Estimated by a model fitted to DFT

θ-Al2O3, F_O-Sr_Al complex | ML-predicted HSE06 | binding energy in the neutral charge state: 6.57 eV
monoclinic HfO2 [P21/c], extra, interstitial C atom next to a Li interstitial | estimated HSE06 (remark: shallow levels aren't counted) | charge transition level (-2/-3) below the conduction band minimum: 0.24 eV